Machine-learning estimates, not calculations

[surrogate r2SCAN+rVV10] ScPt3 (111) (Pm-3m)/Ni3Si (111) (Pm-3m): work of separation = 3.87 J/m²
[surrogate r2SCAN+rVV10] YH2 (110) (Fm-3m)/TiTe2 (0001) (P-3m1): work of separation = 1.32 J/m²
[surrogate r2SCAN+rVV10] NdZn (111) (Pm-3m)/KCl (100) (Fm-3m) (remark: this method failed a lab check: work of separation): work of separation = 0.48 J/m²
[surrogate r2SCAN+rVV10] BaCO3 (100) (Pnma)/GeS (100) (Pnma): work of separation = 0.37 J/m²
[surrogate r2SCAN+rVV10] Hf3AlN (001) (Cmcm)/CaPdF6 (01-12) (R-3) (remark: this method failed a lab check: work of separation): work of separation = 6.82 J/m²
[surrogate r2SCAN+rVV10] Au (110) (Fm-3m)/GeO2 (10-11) (P3_121) (remark: this method failed a lab check: work of separation): work of separation = 1.33 J/m²
[surrogate r2SCAN+rVV10] Pt3Ge2 (100) (Pnma)/GdNbO4 (010) (C2/c) (remark: this method failed a lab check: work of separation): work of separation = 0.88 J/m²
[surrogate r2SCAN+rVV10] Rb2HgO2 (001) (I4/mmm)/LiBr (100) (Fm-3m): work of separation = 0.23 J/m²
[surrogate r2SCAN+rVV10] Ni (100) (Fm-3m)/Bi2MoO6 (120) (Pca2_1) (remark: this method failed a lab check: work of separation): work of separation = 1.31 J/m²
[surrogate r2SCAN+rVV10] P-3m1 Pr2O3(0001) on P41212 SiO2(101): work of separation = 2.28 J/m²
[surrogate r2SCAN+rVV10] NiAl (110)/TaB (101) interface (remark: this method has passed no lab check, and failed one on pairs that react): work of separation = 3.5 J/m²
[surrogate r2SCAN+rVV10] Ag (111) (Fm-3m)/Pm (0001) (P6_3/mmc): work of separation = 2.34 J/m²
[surrogate r2SCAN+rVV10] P-6m2 NbN(10-10) on Pnnm PtGe2(101): work of separation = 1.53 J/m²
[surrogate r2SCAN+rVV10] SrCN2 (01-12) (R-3m)/SnS (100) (Pnma): work of separation = 0.39 J/m²
[surrogate r2SCAN+rVV10] La2BiO2 (101) (I4/mmm)/CaZn2As2 (0001) (P-3m1) (remark: this method failed a lab check: work of separation): work of separation = 0.95 J/m²
[surrogate r2SCAN+rVV10] I4/mmm WSi2(101) on Fm-3m KCl(110) (remark: this method failed a lab check: work of separation): work of separation = 0.37 J/m²
[surrogate r2SCAN+rVV10] Y2C (0001) (R-3m)/Cu2CdSiS4 (010) (Pmn2_1) (remark: this method failed a lab check: work of separation): work of separation = 1.94 J/m²
[surrogate r2SCAN+rVV10] Fm-3m PbS(110) on Fm-3m NaBr(110): work of separation = 0.72 J/m²
[surrogate r2SCAN+rVV10] NbSe2 (0001) (P6_3/mmc)/NiF2 (100) (P4_2/mnm) (remark: this method failed a lab check: work of separation): work of separation = 0.33 J/m²
[surrogate r2SCAN+rVV10] Hf5Ge3 (10-11) (P6_3/mcm)/DyCl3 (010) (Cmcm) (remark: this method failed a lab check: work of separation): work of separation = 1.23 J/m²
[surrogate r2SCAN+rVV10] TiB (101) (Pnma)/IrGe4 (10-10) (P3_121): work of separation = 4.25 J/m²
[surrogate r2SCAN+rVV10] Nb2B3 (010) (Cmcm)/Si2N2O (110) (Cmc2_1) (remark: this method failed a lab check: work of separation): work of separation = 2.62 J/m²
[surrogate r2SCAN+rVV10] Pd (111)/NiGe (111) interface (remark: this method has passed no lab check, and failed one on pairs that react): work of separation = 3.8 J/m²
[surrogate r2SCAN+rVV10] RuO2 (100) (P4_2/mnm)/CuAlS2 (110) (I-42d) (remark: this method failed a lab check: work of separation): work of separation = 1.07 J/m²
[surrogate r2SCAN+rVV10] TiB (001) (Pnma)/Rh2S3 (100) (Pbcn) (remark: this method failed a lab check: work of separation): work of separation = 3.63 J/m²
[surrogate r2SCAN+rVV10] I4/mcm TiSb2(101) on P63/mmc TiSe(10-10): work of separation = 1.11 J/m²
[surrogate r2SCAN+rVV10] TiB (001) (Pnma)/AlB2 (10-12) (P6/mmm): work of separation = 5.41 J/m²
[surrogate r2SCAN+rVV10] SrCaGe (100) (Pnma)/GaN (110) (F-43m): work of separation = 1.53 J/m²
[surrogate r2SCAN+rVV10] Pnma PdGe(101) on Pa-3 PdAs2(100): work of separation = 1.73 J/m²
[surrogate r2SCAN+rVV10] I4/mmm TiAl3(112) on Pm-3m BaMoO3(100): work of separation = 2.15 J/m²
[surrogate r2SCAN+rVV10] Co (0001) (P6_3/mmc)/CuAu (110) (P4/mmm): work of separation = 3.29 J/m²
[surrogate r2SCAN+rVV10] Pt (001)/ZrN (001) interface (remark: this method has passed no lab check, and failed one on pairs that react): work of separation = 3.96 J/m²